Surrogate-model predictions

crystal, functional, remark, separation work [J/m^2]
hexagonal Ru(10-10)/β-CdUO4(010) stack, ML-r2SCAN+rVV10, this method failed a lab check: work of separation, 1.7
hexagonal Mg(0001)/thortveitite-type In2Si2O7(110) stack, ML-r2SCAN+rVV10, this method failed a lab check: work of separation, 1.9
P63/mmc Co(0001) on Im-3m V(100), ML-r2SCAN+rVV10, -, 4.5
α-Ta(110)/orthorhombic Ag2BaSnSe4(010) stack, ML-r2SCAN+rVV10, this method failed a lab check: work of separation, 2.4